Output of a DFT surrogate for materials that may not exist (not first-principles results).

ML-r2SCAN+rVV10 run on Cu6Sn5 (100)/TaSi2 (0001) (remark: this method failed a lab check) finished: work of separation = 2.52 J/m²
ML-r2SCAN with HSE06's shift run on amorphous 66.7SiO2–19.8HfO2–9.4TiO2–4.2Al2O3 (mol%) (remark: a learned potential made the glass; this method failed a lab check) finished: predicted Tauc gap = 4.70 eV
ML-r2SCAN+U+rVV10 run on CsScVBr6 (P312, #149) finished: electron effective mass = 14.4 m_e
ML-HSE06 with spin-orbit coupling where it matters, over all directions run on Bi3TaO7 (P-1, #2) finished: electron effective mass = 1.10 m_e
ML-r2SCAN+U run on Pr2NiZrO6 (Pmc21, #26) finished: formation energy = -3.27 eV/atom
ML-r2SCAN meta-GGA run on HfNiAs2 (Pnma, #62), (001) surface finished: adsorption energy of OOH by r2SCAN = 2.86 eV
ML-r2SCAN+U run on CoTaF6 (Pc) finished: predicted band gap = 1.44 eV
ML-r2SCAN meta-GGA run on SrSc4ZnP4Au2 (I4/mmm, #139) finished: resistivity at 300 K = 42.1 μΩ cm